Estimates for ideal, clean interfaces

crystal, theory, remark, W_sep [J/m2]
TiSi₂ (001) [Cmcm]/Ni₃Ge (100), estimated r²SCAN+rVV10, -, 5.01
BaNiO₃ (101̄0)/ZnF₂ (101), estimated r²SCAN+rVV10, -, 0.72
TiO₂ (101) (rutile structure)–Ga (010) interface, estimated r²SCAN+rVV10, this method failed a lab check: a work of adhesion's change between two substrates, 0.9
YRh₂ (111)/NbPd₃ (001), estimated r²SCAN+rVV10, -, 3.87
V₃Si (110)/MgAl₂O₄ (110), estimated r²SCAN+rVV10, this method failed a lab check: work of separation, 2.08
P6/mmm CoSn(0001) on P63mc BeO(10-10), estimated r²SCAN+rVV10, this method failed a lab check: work of separation, 1.32
Fe (111)/VN (100), estimated r²SCAN+rVV10, -, 3.21
HfMo₂ (110)/Nb₃Te (110), estimated r²SCAN+rVV10, -, 6.45